Machine-learning estimates, not calculations

Task: estimate the surrogate HSE06 result for P on O's site next to Y on Hf's site in baddeleyite-type HfO2.
Answer: association energy for P_O(-1) + Y_Hf(-1) → P_O–Y_Hf(-2) -0.25 eV

Q: What does ML-HSE06 give for the C_La-W_La complex in hexagonal La2O3 (P-3m1)?
A: The complex binding energy, C_La(+2) + W_La(+3) → C_La–W_La(+5) is 0.35 eV.